| Formula | Space group | Functional | Hole mass [m_e] |
|---|---|---|---|
| Sr2TaCuO6 | I4/m | ML-r2SCAN+U | 1.49 |
| tetragonal KTlCeBr$_6$ | I4$_1$/a | ML-r2SCAN+rVV10 | 3.8 |
| monoclinic ScCl$_4$ | C2/m | ML-r2SCAN+rVV10 | 4.5 |
| monoclinic BaLi$_4$Sb$_2$O$_5$ | P2$_1$/m | ML-r2SCAN | 1.03 |
| hexagonal C$_{15}$H$_{15}$Hf | P6$_3$/m | ML-r2SCAN+rVV10 | 8.1 |
| monoclinic Cd$_3$PI$_2$Br | Pm | ML-r2SCAN+rVV10 | 0.60 |
| tetragonal ordered Cs$_2$Te$_{0.5}$S$_{0.5}$ | P4/mmm | ML-r2SCAN+rVV10 | 3.3 |
| rhombohedral PbCd$_2$I$_6$ | R$\bar{3}$ | ML-r2SCAN+rVV10 | 1.58 |
| orthorhombic ordered Ga$_{0.5}$Al$_{0.5}$I$_2$ | Pna2$_1$ | ML-r2SCAN | 2.71 |
| GeH2CXe2N2 | R3m | ML-r2SCAN+rVV10 | 1.16 |
| orthorhombic Rb$_2$CuTaS$_4$ | Fddd | ML-r2SCAN+rVV10 | 2.80 |
| triclinic N$_{12}$H$_{32}$Se$_2$Si$_4$ | P$\bar{1}$ | ML-r2SCAN+rVV10 | 8.7 |